# Properties predicted by machine learning for real and hypothetical materials (not simulated directly)

With ML-r2SCAN, we obtain for ZrAl$_6$Ge$_7$O$_{26}$ (space group P2/m, no. 10) a formation energy of -2.47 eV per atom.

With ML-HSE06+SOC, we obtain for an InAs/GaP$_{0.9375}$As$_{0.0625}$ heterostructure grown on InP(001) (remark: this method failed a lab check) an E$_v$(InAs) - E$_v$(GaAs$_{0.0625}$P$_{0.9375}$) of 0.19 eV.

With ML-r2SCAN, we obtain for K$_3$Sc(PO$_4$)$_2$ (space group P$\bar{3}$, no. 147) (remark: without LO-TO splitting) a highest Γ-point phonon frequency of 1150 1/cm.

With ML-r²SCAN with HSE06 band edges, we obtain for lithium on the magnesium site in MgSO$_4$·H$_2$O (space group C2/c, no. 15) (growth conditions giving the lowest defect formation energy) (remark: further charges may be stable) a formation energy for E$_F$ in the middle of the band gap of -0.80 eV.